Rough figures, taken from calculations and perturbed at random

Within approximate HSE06, the Pt_Si-V_Si pair in silicon (remark: the host may rearrange around v_Si(-2)) is found to have a binding energy evaluated at the conduction band's bottom of 4.1 eV.